# Machine-learning estimates for known or invented materials

When the PbSnO₃–LaIn₀.₂₅Sc₀.₇₅O₃ heterointerface grown on SrTiO₃(001) is calculated with an ML model of a dielectric-dependent hybrid+SOC (remark: this method failed a lab check), the conduction band offset (LaSc₀.₇₅In₀.₂₅O₃ relative to PbSnO₃) is 2.84 eV.
When the La₀.₅Bi₀.₅Sc₀.₅In₀.₅O₃–Pb₀.₅Ba₀.₅SnO₃ heterointerface grown on SrZr₀.₇₅Sn₀.₂₅O₃(001) is calculated with an ML model of a dielectric-dependent hybrid+SOC (remark: this method failed a lab check), the conduction band offset (Ba₀.₅Pb₀.₅SnO₃ relative to La₀.₅Bi₀.₅Sc₀.₅In₀.₅O₃) is -1.74 eV.